Estimates from a network trained on simulations for real and hypothetical materials (not calculations)

We ran ML-DFT (r2SCAN) on Sn and Al on each other's sites in ZnAl3SnP5 in P1 (charge: 0) and found that its energy to exchange two nearby atoms is 0.6 eV.

When the ZrO₂ (101) (tetragonal zirconia type)–Os (0001) interface is calculated with ML-r2SCAN+rVV10 with HSE06 band edges, the electron barrier is 2.2 eV.

We ran ML-hybrid DFT (HSE06) on the (0001) hexagonal GaS surface in P6₃/mmc, #194 (from the bulk band edges) and found that its ionization energy is 6.1 eV.

We ran ML-r2SCAN+U and HSE06 on triclinic K₂Bi(SeO₄)₂·2H₂O in P1̄, #2 and found that its electronic permittivity is 2.9.

When orthorhombic Ga₂InAs₃ in Cmc2₁, #36 is calculated with ML-r2SCAN+rVV10, the predicted band gap is 0.7 eV.

We ran ML-r2SCAN+rVV10 on V_Se⁰ in monoclinic Ba₂KGe₃SbSe in C2/m, #12 (Se-rich) and found that its formation energy is 4.5 eV.

We ran ML-DFT (r2SCAN) on orthorhombic CaNbTa₂B₄ in Amm2, #38 and found that its plasma frequency is 3.8 eV.

We ran ML-r2SCAN+rVV10 on Ga3Al6Sb5As4 in C2 and found that its formation energy is -0.4 eV/atom.